Compound, Space group, Functional, Remark, Result
(12-1)-oriented C₁₄H₁₉NO₅S surface, P2₁, ML-r²SCAN, -, ionization potential 5.76 eV
amorphous Sc₀.₅₇Ge₀.₃₄Ta₀.₀₉O₁.₇₆, -, ML-r2SCAN+rVV10, a learned potential made the glass, formation energy -2.97 eV/atom
Nb₂Si₂O₉ gate dielectric on Ge, -, ML-r2SCAN with hybrid band edges, a learned potential made the glass; this method failed a lab check, electron barrier 1.68 eV
(010)-oriented Mg₄La₃B₄ surface, Immm, ML-RPBE, -, adsorption energy of N by RPBE -1.70 eV
1L MoS₂ on a NiAl (110) electrode, -, ML-r2SCAN+rVV10 with HSE06 band edges, this method failed a lab check, electron barrier 0.61 eV
(10-12)-oriented magnesium oxide surface, P6₃/mmc, ML-r²SCAN, -, surface energy 1.87 J/m²
(110)-oriented La₄SbPtS₄ surface, F-43m, "ML-BEEF-vdW, on RPBE's structures", -, adsorption energy of H by BEEF-vdW -0.41 eV
Fe₇Ti₄CaSi₄O₂₆, Immm, ML-HSE06, -, electronic permittivity 4.50